Machine-learning estimates, not calculations

formula; theory; remark; result
NdHg(111) deposited on Ni3N(0001); ML-estimated r²SCAN+rVV10; -; work of separation (WoS) 3.27 J/m2
Po(100) deposited on BaMg2Sb2(10-11); ML-estimated r²SCAN+rVV10; this method failed a lab check: work of separation; work of separation (WoS) 0.58 J/m2
Pr2O2Se(0001) deposited on Rb2PbCl6(111); ML-estimated r²SCAN+rVV10; -; work of separation (WoS) 1.34 J/m2
P4/mmm CoPt(001) on Pbcn W2C(010); ML-estimated r²SCAN+rVV10; -; work of separation (WoS) 5.11 J/m2
Fd-3m TiW(110) [bcc (110)] on P4/mmm MnIr(112); ML-estimated r²SCAN+rVV10; -; work of separation (WoS) 4.66 J/m2
TiO2(100) (P42/mnm) deposited on YNiSb(100); ML-estimated r²SCAN+rVV10; -; work of separation (WoS) 1.55 J/m2
Ta(110) deposited on CsGeI3(11-20); ML-estimated r²SCAN+rVV10; this method failed a lab check: work of separation; work of separation (WoS) 1.68 J/m2
C2/m Nb6C5(021) on P63/mcm Hf5Al3N(0001); ML-estimated r²SCAN+rVV10; -; work of separation (WoS) 3.87 J/m2
Mo2C(101) deposited on PtAl(111); ML-estimated r²SCAN+rVV10; -; work of separation (WoS) 4.06 J/m2
PtSi(011) deposited on Ag2ZnSiO4(010); ML-estimated r²SCAN+rVV10; this method failed a lab check: work of separation; work of separation (WoS) 2.41 J/m2
YF3(001) (β-YF3 type) covered by Pt(111); ML-estimated r²SCAN+rVV10; this method failed a lab check: a work of adhesion's change between two substrates; interfacial cleavage energy 0.64 J/m2
Ta2Ni(211) deposited on ZrTe(11-20); ML-estimated r²SCAN+rVV10; -; work of separation (WoS) 2.87 J/m2
P21/m Pt6Si5(001) on Fddd RuAl2(001); ML-estimated r²SCAN+rVV10; this method failed a lab check: work of separation; work of separation (WoS) 3.39 J/m2
hexagonal CdS(10-10) deposited on BaAl2Te4(100); ML-estimated r²SCAN+rVV10; -; work of separation (WoS) 0.28 J/m2
Al(110) deposited on ScAl3(100); ML-estimated r²SCAN+rVV10; -; work of separation (WoS) 1.98 J/m2
InAs(110) deposited on CsH(110); ML-estimated r²SCAN+rVV10; -; work of separation (WoS) 1.05 J/m2
InGaSb2(001) [zincblende (100)] deposited on AgInO2(01-12); ML-estimated r²SCAN+rVV10; -; work of separation (WoS) 0.98 J/m2
LuIr2(100) deposited on CuS2(100); ML-estimated r²SCAN+rVV10; -; work of separation (WoS) 3.38 J/m2
TaO2(110) deposited on PdGe(101); ML-estimated r²SCAN+rVV10; -; work of separation (WoS) 1.32 J/m2
Pnma ZrGe(110) on I41/amd HfSiO4(101); ML-estimated r²SCAN+rVV10; this method failed a lab check: work of separation; work of separation (WoS) 1.38 J/m2
In(101) deposited on CoCr2O4(111); ML-estimated r²SCAN+rVV10; this method failed a lab check: work of separation; work of separation (WoS) 1.29 J/m2
P4/mmm FePt(001) on Im-3m Nb(110); ML-estimated r²SCAN+rVV10; -; work of separation (WoS) 5.51 J/m2
Fm-3m Rb2SnCl6(111) on P63mc CdS(10-10); ML-estimated r²SCAN+rVV10; -; work of separation (WoS) 0.26 J/m2
CaCN2(01-12) deposited on CuAlS2(110); ML-estimated r²SCAN+rVV10; -; work of separation (WoS) 1.25 J/m2
MnAs(10-10) deposited on NiS(11-20); ML-estimated r²SCAN+rVV10; -; work of separation (WoS) 1.28 J/m2
O-terminated PdCoO2(0001) (delafossite type) covered by Ca(111); ML-estimated r²SCAN+rVV10; this method has passed no lab check, and failed one on pairs that react; interfacial cleavage energy 5.27 J/m2
Fm-3m NdS(100) on P4/mmm CuAu(110); ML-estimated r²SCAN+rVV10; -; work of separation (WoS) 1.66 J/m2
WS2(0001) deposited on AgInSe2(103); ML-estimated r²SCAN+rVV10; -; work of separation (WoS) 0.24 J/m2
Cmcm CaAg(010) on F-43m TbNiSb(110); ML-estimated r²SCAN+rVV10; this method failed a lab check: work of separation; work of separation (WoS) 1.55 J/m2
P6/mmm TaB2(10-11) on R-3m RbTmO2(0001); ML-estimated r²SCAN+rVV10; this method failed a lab check: work of separation; work of separation (WoS) 0.36 J/m2
AlF3(11−20) (rhombohedral trifluoride type) covered by Li(110); ML-estimated r²SCAN+rVV10; this method failed a lab check: a work of adhesion's change between two substrates; interfacial cleavage energy 0.98 J/m2
VTc(100) deposited on Sc3InN(100); ML-estimated r²SCAN+rVV10; -; work of separation (WoS) 3.18 J/m2